Surrogate-model predictions

Calculations on RbYS₂(101̄1) with a KH(100) overlayer with estimated r²SCAN+rVV10 yield an ideal work of separation of 0.25 J/m^2.

With estimated r²SCAN+rVV10, we obtain for Nb₃Te(111) with a V₂GaC(0001) overlayer an ideal work of separation of 4.14 J/m^2.

Calculations on SrNbO₃(101) with a NiB(010) overlayer with estimated r²SCAN+rVV10 yield an ideal work of separation of 2.37 J/m^2.

Calculations on Pt₂Si(100) with a ZrTe₃(001) overlayer with estimated r²SCAN+rVV10 yield an ideal work of separation of 1.45 J/m^2.

Calculations on Ba₂MgWO₆(110) with a NbAu₂(112̄0) overlayer with estimated r²SCAN+rVV10 (remark: this method failed a lab check: work of separation) yield an ideal work of separation of 2.21 J/m^2.

With estimated r²SCAN+rVV10, we obtain for P63/mmc Hf2S(0001) on Pm-3m YPd3(111) an ideal work of separation of 3.76 J/m^2.

With estimated r²SCAN+rVV10, we obtain for AlO₂H(100) with a ScSb(100) overlayer (remark: this method failed a lab check: work of separation) an ideal work of separation of 0.31 J/m^2.

With estimated r²SCAN+rVV10, we obtain for CoSi₂(110) with a Hf(0001) overlayer an ideal work of separation of 4.44 J/m^2.